Estimates, from a fitted model

# ML-estimated a-axis lattice constant [Å]; ML-estimated coefficient of thermal expansion [10⁻⁶/K]; ML-estimated point of fusion [K]; ML-estimated average atomic volume [Å³ per atom]; ML-estimated shear modulus [GPa]
Ca0.4Ba0.6Pd3P (I41md) is 8.76, 14, 1400, 18.1, 38.6
Li3Ni (P4_2/n, no. 86) is 5.264, 29, 670, 14.8, 11.6
Lu0.8Ga0.2S (P-6m2) is 6.75, 12, 1900, 21, 39.4
In3Pt7 (P-3) is 4.997, 10, 1500, 16.7, 61
HfTi4Al7 (P-3m1, no. 164) is 4.624, 11, 1700, 16.6, 78
La4MnCd (F-43m, no. 216) is 12.13, 13, 960, 31, 16.9
CuRh2Se3.52Te0.48 (Fd-3m) is 10.02, 10, 1200, 19.5, 24.9
SrLa6Pd0.06Os0.94I12 (R-3) is 15.64, 23, 1200, 42, 9.0
Cs2LiScF6 (R-3m, no. 166) is 6.38, 30, 1000, 17.1, 18.1
Mg22.65B6Se0.35 (Fm-3m, no. 225) is 10.13, 18, 1100, 18.6, 32.2
Cu4Si4Sr4C4BrO28 (I4/m, no. 87) is 9.12, 11, 1300, 13.1, 29.4
CdNi(OCN)4 (I-4, no. 82) is 10.23, 12, 720, 15.6, 12.4
Mg6B7Pt16 (Fm-3m) is 7.66, 11, 1500, 13.4, 65
Rb0.2V1.8Ni0.97F6 (Fd-3m, no. 227) is 8.43, 13, 1300, 12.5, 33.5
MnAl4FeCoO (Pm-3m, no. 221) is 4.595, 12, 1500, 12.3, 82
MnSnMoO6 (P321, no. 150) is 5.724, 8, 1300, 11.9, 52